Surrogate-model predictions

We ran estimated r2SCAN+rVV10 on YAg(111) deposited on Y₂C(0001) and found that its work of separation (WoS) is 2.07 J/m².
When Ni(111) deposited on Nb₂₁S₈(100) is calculated with estimated r2SCAN+rVV10, the work of separation (WoS) is 3.64 J/m².
We ran estimated r2SCAN+rVV10 on R-3m KErTe2(0001) on P21/c Ba2TiO4(001) and found that its work of separation (WoS) is 0.77 J/m².
When NbIr(110) deposited on Zr₂InN(0001) is calculated with estimated r2SCAN+rVV10, the work of separation (WoS) is 5.08 J/m².
We ran estimated r2SCAN+rVV10 on Li(110) deposited on ZrSi(111) and found that its work of separation (WoS) is 1.58 J/m².
We ran estimated r2SCAN+rVV10 on TmTl(110) deposited on SrAg₅(112̄1) and found that its work of separation (WoS) is 1.81 J/m².
When Pnma YCuS2(100) on Pc Ag2ZnSiS4(010) is calculated with estimated r2SCAN+rVV10, the work of separation (WoS) is 0.8 J/m².
When Pm-3m TmAu(110) on Fd-3m Ca2Ta2O7(110) is calculated with estimated r2SCAN+rVV10 (remark: this method failed a lab check: work of separation), the work of separation (WoS) is 1.42 J/m².
We ran estimated r2SCAN+rVV10 on RuB₂(100) deposited on NbAu₂(101̄1) and found that its work of separation (WoS) is 3.5 J/m².
We ran estimated r2SCAN+rVV10 on RuO₂(101) deposited on SrZnF₄(101) (remark: this method failed a lab check: work of separation) and found that its work of separation (WoS) is 0.99 J/m².
When MoP(0001) deposited on YScO₃(001) is calculated with estimated r2SCAN+rVV10 (remark: this method failed a lab check: work of separation), the work of separation (WoS) is 2.18 J/m².
When SmRh(110) deposited on NaCl(100) is calculated with estimated r2SCAN+rVV10 (remark: this method failed a lab check: work of separation), the work of separation (WoS) is 0.53 J/m².
When Pt(001) on SrMoO3(110) (cubic perovskite structure) is calculated with estimated r2SCAN+rVV10 (remark: this method has passed no lab check, and failed one on pairs that react), the interfacial cleavage energy is 2.28 J/m².
When F-43m ScNiSb(110) on P4/nmm ThOS(001) is calculated with estimated r2SCAN+rVV10, the work of separation (WoS) is 0.92 J/m².
When LaYO₃(110) deposited on B₆P(011̄2) is calculated with estimated r2SCAN+rVV10, the work of separation (WoS) is 1.92 J/m².
We ran estimated r2SCAN+rVV10 on Rh(100) deposited on RbHoS₂(101̄4) (remark: this method failed a lab check: work of separation) and found that its work of separation (WoS) is 1.71 J/m².
When TaB₂(101̄2) deposited on Ru(101̄0) is calculated with estimated r2SCAN+rVV10, the work of separation (WoS) is 4.69 J/m².
When Pbcm TlF(100) on Aem2 Bi2TeO5(100) is calculated with estimated r2SCAN+rVV10, the work of separation (WoS) is 0.23 J/m².
We ran estimated r2SCAN+rVV10 on PtGe₂(101) deposited on Cu₂CdSnS₄(001) (remark: this method failed a lab check: work of separation) and found that its work of separation (WoS) is 0.79 J/m².
We ran estimated r2SCAN+rVV10 on PtGe₂(101) deposited on ZrN(100) and found that its work of separation (WoS) is 2.19 J/m².
When TaGe₂(101̄1) deposited on ZnAs₂(100) is calculated with estimated r2SCAN+rVV10 (remark: this method failed a lab check: work of separation), the work of separation (WoS) is 1.28 J/m².
When Nb₂AlC(0001) deposited on BeO(0001)B is calculated with estimated r2SCAN+rVV10 (remark: this method failed a lab check: work of separation), the work of separation (WoS) is 2.26 J/m².
We ran estimated r2SCAN+rVV10 on Rh₂S₃(100) deposited on MoO₃(100) and found that its work of separation (WoS) is 0.3 J/m².
We ran estimated r2SCAN+rVV10 on C2/m NbAs2(001) on Fm-3m Mg2Sn(110) (remark: this method failed a lab check: work of separation) and found that its work of separation (WoS) is 1.76 J/m².